ML-r2SCAN+rVV10 predicts that tetragonal SnPb₆S₅(201) (space group I4/mcm) has a work function of 3.8 eV.